{"formula": "Al1 In1 O3", "sg": "P63/mmc, no. 194", "case": "vacant oxygen site", "xc": "ML-r²SCAN with HSE06 band edges", "remark": "further charges may be stable", "donor level (0/+1) above E_v [eV]": 2.77}
{"formula": "Co84B7P4C5 metallic glass", "xc": "ML-r²SCAN", "remark": "a learned potential made the glass", "mass density (ρ) [g/cm3]": 8.44}
{"formula": "Fe1 Mg2 O6 Ta1", "sg": "R3, no. 146", "xc": "ML-r²SCAN0", "ε_∞": 4.01}
{"formula": "film of hexagonal Nb3Te4(11-20) on orthorhombic LaInO3(110), fit 2", "xc": "ML-r²SCAN+rVV10 with HSE06 band edges", "remark": "this method failed a lab check", "n-type SBH [eV]": 1.35}
{"formula": "Fe(110) on a V2C(110) (ζ-Fe2N structure) substrate", "xc": "ML-r²SCAN+rVV10", "remark": "this method failed a lab check", "interface separation energy [J/m2]": 4.29}
{"formula": "AgScZr2Te6", "sg": "P-31m", "xc": "ML-r²SCAN", "shear modulus [GPa]": 17.3}
{"formula": "CuNi2(PO4)2", "sg": "P21/c", "case": "(010) surface, from the bulk band edges", "xc": "ML-r²SCAN+U", "VBM depth below vacuum [eV]": 7.76}
{"formula": "La0.5Bi0.5ScO3/PbSnO3 on BaSn0.5Ge0.5O3(001)", "xc": "an ML model of a dielectric-dependent hybrid+SOC", "remark": "this method failed a lab check", "CBO (PbSnO3 − La0.5Bi0.5ScO3) [eV]": -0.99}
{"formula": "a-Mo10B13N25H52 (2.002 g/cc)", "xc": "ML-r²SCAN+rVV10", "remark": "a learned potential made the glass", "elastic modulus (E) [GPa]": 113}
{"formula": "Mn2B", "sg": "I4/mcm", "case": "(001) surface", "xc": "ML-RPBE", "WF [eV]": 4.75}
{"formula": "Ca3 Co1 O6 Ru1", "sg": "C2/c, no. 15", "case": "Co and Ru on each other's sites, charge: 0", "xc": "ML-r²SCAN+U", "total energy change on exchanging the positions of two nearby atoms [eV]": 1.47}
{"formula": "Y5GeS4", "sg": "I4/m", "xc": "ML-r²SCAN+rVV10", "compression modulus [GPa]": 93}
{"formula": "Ga5 Pt1", "sg": "I4/mcm, no. 140", "xc": "ML-r²SCAN", "ħω_p [eV]": 4.40}
{"formula": "Fm-3m TbN(100) on I-42m NiSi3P4(100), fit 2", "xc": "ML-r²SCAN+rVV10 with HSE06 band edges", "remark": "4f levels left out", "VBO (TbN − NiSi3P4) [eV]": -0.44}
{"formula": "wurtzite-derived Mg2PN3", "case": "nickel replacing magnesium", "xc": "an ML model of the study of a defect (r²SCAN, against HSE06's band edges)", "remark": "further charges may be stable", "defect formation enthalpy at mid-gap E_F under the growth conditions most favourable to the defect [eV]": 1.63}
{"formula": "Li3Ag3W2O6F6", "sg": "R-3", "case": "Li vacancy", "xc": "ML-HSE", "remark": "further charges may be stable", "acceptor level (−1/0) above E_v [eV]": 0.64}
{"formula": "Ba7 Ga4 La1 O24 Ta4", "sg": "P-42m, no. 111", "case": "neutral vacant oxygen site, O-rich conditions", "xc": "ML-r²SCAN", "ΔE_f [eV]": 5.28}
{"formula": "amorphous Si58Ba29Zr13 oxynitride with 14% N", "xc": "ML-r²SCAN+rVV10", "remark": "a learned potential made the glass", "elastic modulus (E) [GPa]": 70}
{"formula": "trigonal CaMg2Bi2(0001) on tetragonal TaRu(101)", "xc": "ML-r²SCAN+rVV10", "remark": "this method failed a lab check", "work of separation per unit area [J/m2]": 2.00}
{"formula": "S-doped Ni at 900 K", "xc": "ML-r²SCAN", "ΔG_seg (bulk → GB) [eV]": -1.19}
{"formula": "C12H14Br2N2Zn", "sg": "R3m, no. 160", "xc": "ML-r²SCAN", "static ε_r": 3.96}
{"formula": "amorphous La60Si28Ti12 oxynitride with 50% N", "xc": "ML-r²SCAN+rVV10", "remark": "a learned potential made the glass", "mass density (ρ) [g/cm3]": 5.42}
{"formula": "Ca1 O4 Pt3", "sg": "Pm-3n, no. 223", "case": "Ca and Pt on each other's sites, charge: 0", "xc": "ML-r²SCAN", "total energy change on exchanging the positions of two nearby atoms [eV]": 3.41}
{"formula": "amorphous Al58Ti27Si15 oxide", "xc": "ML-HSE", "remark": "a learned potential made the glass", "predicted energy gap including band tails [eV]": 4.42}
{"formula": "bilayer CdSb4B2H4Cl2", "xc": "ML-r²SCAN+rVV10", "remark": "this method failed a lab check", "separation energy per unit area [J/m2]": 0.277}
{"formula": "ScAl3 on GaSb(001)", "xc": "ML-r²SCAN with HSE06 band edges", "remark": "this method failed a lab check", "n-type SBH [eV]": 0.26}
{"formula": "Sr3SeS2", "sg": "Immm", "xc": "ML-r²SCAN and r²SCAN+rVV10", "static ε_r": 10.4}
{"formula": "cubic Ca3BiN(110) covered by monoclinic InNbO4(010)", "xc": "ML-r²SCAN+rVV10 with HSE06 band edges", "VBO (InNbO4 − Ca3BiN) [eV]": -4.28}
{"formula": "Ca2 P2 Se6", "sg": "P21/c, no. 14", "case": "antisite phosphorus on the calcium sublattice, growth conditions most conducive to defect formation", "xc": "ML-r²SCAN+rVV10 with HSE06 band edges", "remark": "further charges may be stable", "defect formation energy E^f for a mid-gap Fermi level [eV]": 1.36}
{"formula": "a-Al26C29O45 (2.086 g/cc)", "xc": "ML-r²SCAN", "remark": "a learned potential made the glass", "zero-frequency dielectric constant": 8.2}
{"formula": "In31 Se32 Te16 Y1", "sg": "Cm, no. 8", "xc": "ML-HSEsol", "heat of formation [eV/atom]": -0.59}
{"formula": "AlP/Al0.4375Ga0.5625As0.75P0.25 heterojunction, (001) orientation, at the in-plane lattice constant of GaAs", "xc": "ML-HSE06+SOC", "remark": "this method failed a lab check", "CBO (Al0.4375Ga0.5625As0.75P0.25 − AlP) [eV]": 0.60}